Formula & Space group & Case & Theory & Ionization energy [eV] \\
\hline
HfPH & P-6m2, hexagonal & (11-22) slab & ML-DFT (r2SCAN) & 4.69 \\
sodium metavanadate (NaVO3) & R-3, rhombohedral & (01-12) slab & ML-r²SCAN+rVV10 & 6.43 \\
CeNbN3 & Pnma, orthorhombic & (100) slab & ML-DFT (r2SCAN) & 5.18 \\
C30H38O6 & P-1, triclinic & (001) slab & ML-r²SCAN+rVV10 & 4.75 \\
HfOBrF & Cmcm, orthorhombic & (010) slab & ML-r²SCAN+rVV10 & 7.44 \\
In3AlSe4 & I-42m & (110) surface & ML-r²SCAN+rVV10 & 4.79 \\
Na2Pb3Br8 & C2/m, monoclinic & (111) slab & ML-r²SCAN+rVV10 & 6.61 \\
zinc metastannate (ZnSnO3) & R32, rhombohedral & (0001) slab & ML-r²SCAN+U & 7.08 \\
GaAl2BiSb2 & P-4m2, tetragonal & (101) slab & ML-r²SCAN+rVV10 & 4.74 \\
Li2CuP & Cmcm & (001) surface & ML-r²SCAN+rVV10 & 3.50 \\
SrGd2O4 & Pbcm, orthorhombic & (110) slab & ML-r²SCAN+rVV10 & 4.35 \\
ZrSi2S6 & P-3m1, trigonal & (0001) slab & ML-DFT (r2SCAN) & 6.57 \\
Y2MnTe4 & R-3m, rhombohedral & (0001) slab & ML-r²SCAN+rVV10 & 5.86 \\
LuNaO2 & R-3m & (01-12) surface & ML-DFT (r2SCAN) & 4.46 \\
KTlYInSe4 & P2/m, monoclinic & (10-1) slab & ML-r²SCAN+rVV10 & 4.67 \\
SrSb2Se4 & Pnma, orthorhombic & (101) slab & ML-DFT (r2SCAN) & 5.25 \\
Cd4BeS5 & R3m & (11-20) surface & ML-DFT (r2SCAN) & 6.29 \\
silver metavanadate (AgVO3) & Pbca, orthorhombic & (121) slab & ML-r²SCAN+rVV10 & 6.96 \\
Mg3Cd4Ag16HgTe16 & I222, orthorhombic & (010) slab & ML-r²SCAN+rVV10 & 5.35 \\
Sr2HfO4 & C2/m, monoclinic & (11-1) slab & ML-DFT (r2SCAN) & 4.39 \\
C11H6O3 & C2/c, monoclinic & (001) slab & ML-r²SCAN+rVV10 & 5.46 \\
Rb2Te2O7 & C2/c, monoclinic & (100) slab & ML-r²SCAN+rVV10 & 5.62 \\
RbTaNb2O8 & Cmc2_1, orthorhombic & (100) slab & ML-r²SCAN+rVV10 & 5.89 \\
Ba2(BO3)Br & P-3m1, trigonal & (0001) slab & ML-DFT (r2SCAN) & 6.16 \\